Estimated by a model fitted to DFT

| Crystal | Space group | Case | Theory | Migration barrier [eV] |
|---|---|---|---|---|
| rhombohedral yttrium oxyfluoride | No. 166 | tungsten interstitial migration, q = +2 | surrogate r2SCAN | 1.91 |